At the ML-DFT (r2SCAN) level, the (100) face of Sc<sub>3</sub>SbO<sub>7</sub> (space group C222<sub>1</sub>) (from the bulk band edges) shows a valence band maximum below the vacuum level of 5.75 eV.